crystal	method	remark	n-type Schottky barrier [eV]
ML GaTe in contact with Sc(10-10)	ML-r²SCAN+rVV10 with HSE06 band edges	this method failed a lab check	1.24
ML PdSe2 in contact with Ir(110)	ML-r²SCAN+rVV10 with HSE06 band edges	this method failed a lab check	1.04
ML WSi2N4 in contact with Pt(111)	ML-r²SCAN+rVV10 with HSE06 band edges	this method failed a lab check	1.98
ML GaTe in contact with Pb(100)	ML-r²SCAN+rVV10 with HSE06 band edges	this method failed a lab check	0.49
monolayer α-In2Se3 (tetrahedral In down) on Cu(100)	ML-r²SCAN+rVV10 with HSE06 band edges	this method failed a lab check	0.21
monolayer MoSSe (S side down) on As(01-12)	ML-r²SCAN+rVV10 with HSE06 band edges	this method failed a lab check	0.28
ML GeS in contact with Zr(0001)	ML-r²SCAN+rVV10 with HSE06 band edges	this method failed a lab check	1.31
ML PtSe2 in contact with ZrN(100)	ML-r²SCAN+rVV10 with HSE06 band edges	this method failed a lab check	0.67
monolayer GaSe on Bi(01-12)	ML-r²SCAN+rVV10 with HSE06 band edges	this method failed a lab check	0.80
ML BiOCl in contact with Os(0001)	ML-r²SCAN+rVV10 with HSE06 band edges	this method failed a lab check	-0.11
monolayer BiOI on IrO2(110)	ML-r²SCAN+rVV10 with HSE06 band edges	this method failed a lab check	0.02
ML Bi2Te3 in contact with ZrTe2	ML-r²SCAN+rVV10 with HSE06 band edges	this method failed a lab check	-0.07
ML InSe in contact with TiSe2	ML-r²SCAN+rVV10 with HSE06 band edges	this method failed a lab check	1.34
ML PtSe2 in contact with VN(100)	ML-r²SCAN+rVV10 with HSE06 band edges	this method failed a lab check	0.52
ML SnS in contact with graphite	ML-r²SCAN+rVV10 with HSE06 band edges	this method failed a lab check	1.65
ML Sb2Te3 in contact with PtTe	ML-r²SCAN+rVV10 with HSE06 band edges	this method failed a lab check	0.24
monolayer SnS2 on TiSe2	ML-r²SCAN+rVV10 with HSE06 band edges	this method failed a lab check	0.51
monolayer InSe on NbN(100)	ML-r²SCAN+rVV10 with HSE06 band edges	this method failed a lab check	0.27
ML PtTe2 in contact with Y(10-10)	ML-r²SCAN+rVV10 with HSE06 band edges	this method failed a lab check	1.18
monolayer GaS on MoSi2(110)	ML-r²SCAN+rVV10 with HSE06 band edges	this method failed a lab check	0.54
ML ZrSe3 in contact with Ni(111)	ML-r²SCAN+rVV10 with HSE06 band edges	this method failed a lab check	0.23
ML PtTe2 in contact with As(0001)	ML-r²SCAN+rVV10 with HSE06 band edges	this method failed a lab check	0.44
ML SnS in contact with VS2	ML-r²SCAN+rVV10 with HSE06 band edges	this method failed a lab check	1.83
ML InSe in contact with HfSiS	ML-r²SCAN+rVV10 with HSE06 band edges	this method failed a lab check	0.63